Within ML-r2SCAN meta-GGA, intermetallic Li6La20Cu9 [P2_1/c] is found to have an elastic constant (C13) of 22 GPa.

Within ML-r2SCAN+rVV10, Y6Sb2Te3S [C2/m] is found to have a lowest plasma frequency of 2.17 eV.